amorphous magnesium oxide / ML-r²SCAN with HSE06's shift (remark: a learned potential made the glass; this method failed a lab check) / predicted optical band gap Eg from the Tauc plot 4.18 eV